Machine-learning estimates, not calculations

## P63/mmc Zr3Al3C5(0001) on Fd-3m Fe3O4(110)
surrogate r2SCAN+rVV10 results
W_sep: 2.55 J/m2

## Bi₂SiO₅(110)/Bi₂GeO₅(110) interface
surrogate r2SCAN+rVV10 results
W_sep: 1.77 J/m2